monoclinic KNaTmF5 in P21/c, No. 14 by ML-r2SCAN (remark: without LO-TO splitting) → highest-frequency Γ mode without LO–TO splitting 477 1/cm
a-TiO2-SiO2-Y2O3 (molar ratio 82.9:13.5:3.6) by ML-r2SCAN (remark: a learned potential made the glass) → E_form -2.87 eV atom⁻¹
TlIn3F10 in Pmma by ML-r2SCAN (remark: without LO-TO splitting) → highest-frequency Γ mode without LO–TO splitting 581 1/cm
triclinic ordered Rb2Zn3Si4Sb1.5P6.5 in P-1, No. 2, Fe incorporated on the Si sublattice by ML-DD-RSH-CAM (remark: further charges may be stable) → acceptor ionization energy (0/-1) 0.39 eV